# Surrogate-model predictions (not first-principles results)

ML-r2SCAN+rVV10 predicts that a neutral Cu vacancy in Cu5La17Se28 in P1 (Cu-rich) has an energy of formation of 0.39 eV.
ML-DFT-r2SCAN gives Mg/C site exchange in tetragonal Mg3C in I-4, no. 82 (charge: 0) an energy required to interchange two atoms on nearby lattice sites of 2.86 eV.
ML-r2SCAN+rVV10 with HSE06 band edges predicts that hexagonal MoSe2 (0001) with a cubic ZnAl2O4 (110) overlayer has a VBM of the film relative to the substrate of -2.76 eV.
ML-HSE06 with spin–orbit coupling gives Al0.9375Ga0.0625N/In0.125Al0.625Ga0.25N on GaN(10−10) (remark: this method failed a lab check) a CBM of the second layer relative to the first layer of -0.80 eV.
ML-r2SCAN+rVV10 with HSE06 band edges predicts that a Sb(Te) center in tetragonal Ag2GaAlTe4 in I-4, no. 82 (remark: further charges may be stable) has an acceptor level (−/0) above E_v of 0.46 eV.
ML-r2SCAN with HSE06 band edges predicts that Li on Ba's site in Ba2HfF8 in Pnma (remark: further charges may be stable) has an acceptor level (−/0) above E_v of 2.51 eV.
ML-DFT-r2SCAN predicts that a rhombohedral Mg2RhCu3(10-17) slab in R-3m, no. 166 has a γ_surf of 1.52 J/m2.
ML-r2SCAN+rVV10 predicts that triclinic AuAlTe2 in P-1, no. 2 (at 300 K) has a lattice thermal conductivity without isotope scattering of 1.48 W m⁻¹ K⁻¹.
ML-DFT-r2SCAN predicts that monoclinic La2Hf3O9 in C2/m, no. 12 has a m_h* of 2.65 mₑ.
ML-G0W0 with spin-orbit coupling predicts that monoclinic Zn2P2O7 in C2/c, no. 15 has a predicted band gap of 7.35 eV.
an ML model of a dielectric-dependent hybrid with spin–orbit coupling predicts that the interface of YInO3 with BiScO3 grown on SrHfO3(001) (remark: this method failed a lab check) has a CBM of the second layer relative to the first layer of -0.64 eV.
ML-DFT-r2SCAN gives amorphous Mg51S26Ta23 oxide (remark: a learned potential made the glass) an E_form of -2.81 eV/atom.